# Machine-learning estimates for materials that may not exist (not first-principles results)

According to ML-G0W0 with spin-orbit coupling, Hf15TiO32 (Im-3m) has an estimated band gap of 4.57 eV.
According to ML-HSE06+D3, SrF3 (Pmn21) has an estimated band gap of 3.67 eV.
At the ML-hybrid DFT (HSE06) level, Ag4UO5 (silver uranium oxide) (I4/m) shows an estimated band gap of 2.29 eV.
According to ML-hybrid DFT (HSE06), Na2LiCl3 (Immm) has an estimated band gap of 6.87 eV.
At the ML-hybrid DFT (HSE06) level, SrNaK9I9Br3 (P-1) shows an estimated band gap of 4.91 eV.
At the ML-hybrid DFT (HSE06) level, C17H8Cl2F4O2 (P-1) shows an estimated band gap of 3.54 eV.
At the ML-hybrid DFT (HSE06) level, ZrPd2Au (P4/mmm) shows an estimated band gap of 0.00 eV.
According to ML-hybrid DFT (HSE06), KAsF6 (P-31c) has an estimated band gap of 8.39 eV.
At the ML-GW (G₀W₀@r2SCAN) level, LiBiTe2 (lithium bismuth telluride) (P-3m1) shows an estimated band gap of 1.39 eV.
At the ML-hybrid DFT (HSE06) level, Co2U2Ce2Cs3S12 (F-43m) shows an estimated band gap of 1.19 eV.
According to ML-hybrid DFT (HSE06), Sr3Mo2O9 (strontium molybdenum oxide) (C2/c) has an estimated band gap of 3.55 eV.
According to ML-hybrid DFT (HSE06), BaSr7Si2Ge2O16 (Cm) has an estimated band gap of 5.59 eV.
According to ML-hybrid DFT (HSE06), K2Cr6Si5PtSe9S12 (P-1) has an estimated band gap of 1.82 eV.
According to ML-hybrid DFT (HSE06), Ba2YPaO6 (barium yttrium protactinium oxide) (Fm-3m) has an estimated band gap of 5.39 eV.
At the ML-hybrid DFT (HSE06) level, Y3YbRb6K2F20 (C2/m) shows an estimated band gap of 6.29 eV.
According to ML-hybrid DFT (HSE06), Ca3Tl4SiBi4 (P-1) has an estimated band gap of 0.00 eV.